{"formula": "K₄InSbCl₁₀", "sg": "C2", "xc": "ML-r²SCAN+SOC", "conduction-electron spin splitting [meV]": 4.3}